Machine-learning estimates, not calculations

According to surrogate r2SCAN+rVV10, Ti3AlC2 (0001) [P63/mmc]/LaZn5 (0001) [P6/mmm] has a work of separation of 3.95 J/m².

At the surrogate r2SCAN+rVV10 level, R-3m YOF(0001) on Fm-3m ThO2(111) shows a work of separation of 1.62 J/m².

According to surrogate r2SCAN+rVV10, Im-3m Li(110) on R3c ZnSnO3(11-20) (remark: this method failed a lab check: work of separation) has a work of separation of 3.04 J/m².

According to surrogate r2SCAN+rVV10, Be (0001) [P63/mmc]/GeSe (100) [Pnma] (remark: this method failed a lab check: work of separation) has a work of separation of 0.57 J/m².

At the surrogate r2SCAN+rVV10 level, Ta2O5 (100) [C2/c]/MgNb2O6 (100) [Pbcn] shows a work of separation of 1.59 J/m².

At the surrogate r2SCAN+rVV10 level, Nb2GaC (10-10) [P63/mmc]/TiRu (110) [Pm-3m] shows a work of separation of 2.77 J/m².

According to surrogate r2SCAN+rVV10, ScB12 (110) [Fm-3m]/Ca2AsI (10-14) [R-3m] (remark: this method failed a lab check: work of separation) has a work of separation of 1.54 J/m².

At the surrogate r2SCAN+rVV10 level, Cmcm ZrSi2(021) on Fm-3m GeTe(111) (remark: this method failed a lab check: work of separation) shows a work of separation of 0.92 J/m².

According to surrogate r2SCAN+rVV10, TaNi2 (112) [I4/mmm]/CoSi2 (110) [Fm-3m] has a work of separation of 4.19 J/m².

According to surrogate r2SCAN+rVV10, V3Si (100) [Pm-3n]/NaI (110) [Fm-3m] (remark: this method failed a lab check: work of separation) has a work of separation of 0.77 J/m².

At the surrogate r2SCAN+rVV10 level, Ta5B6 (010) [Cmmm]/HfH2 (101) [I4/mmm] shows a work of separation of 4.17 J/m².

According to surrogate r2SCAN+rVV10, NaCl (100) [Fm-3m]/SrHfO3 (101) [Pnma] has a work of separation of 1.12 J/m².

At the surrogate r2SCAN+rVV10 level, PbSe (110) [Fm-3m]/Zn2SnO4 (001) [Imma] [spinel (100)] shows a work of separation of 1.15 J/m².

At the surrogate r2SCAN+rVV10 level, P21/m ZrTe3(10-1) on I-42d ZnGeP2(101) (remark: this method failed a lab check: work of separation) shows a work of separation of 0.64 J/m².

At the surrogate r2SCAN+rVV10 level, P42/mnm V8N(100) on Pm-3m BaZrO3(100) (remark: this method failed a lab check: work of separation) shows a work of separation of 2.3 J/m².

According to surrogate r2SCAN+rVV10, V5Si3 (110) [I4/mcm]/RuAl (110) [Pm-3m] has a work of separation of 4.79 J/m².

At the surrogate r2SCAN+rVV10 level, R-3m KBiS2(10-14) on P63/mmc GaSe(0001) shows a work of separation of 0.27 J/m².

At the surrogate r2SCAN+rVV10 level, Ag2O3 (010) [Fdd2]/SrBi2O4 (100) [C2/m] shows a work of separation of 0.97 J/m².

According to surrogate r2SCAN+rVV10, FeAl3Si2 (001) [Pbcn]/HoMg (100) [Pm-3m] has a work of separation of 3.12 J/m².

At the surrogate r2SCAN+rVV10 level, Ti (0001) on a ReB2 (10−10) substrate (remark: this method has passed no lab check, and failed one on pairs that react) shows a work of separation of 5.96 J/m².

At the surrogate r2SCAN+rVV10 level, ScPt3 (100) [Pm-3m]/YSi (001) [Cmcm] shows a work of separation of 3.64 J/m².

At the surrogate r2SCAN+rVV10 level, R-3m LiPb(11-20) on P-4m2 AlInAs2(100) [zincblende (110)] (remark: this method failed a lab check: work of separation) shows a work of separation of 0.76 J/m².

At the surrogate r2SCAN+rVV10 level, Fd-3m ZrW2(110) on P-43m Cu3VS4(110) (remark: this method failed a lab check: work of separation) shows a work of separation of 3.4 J/m².

At the surrogate r2SCAN+rVV10 level, I4/mmm Na2HgO2(001) on Fd-3m Si(100) shows a work of separation of 0.85 J/m².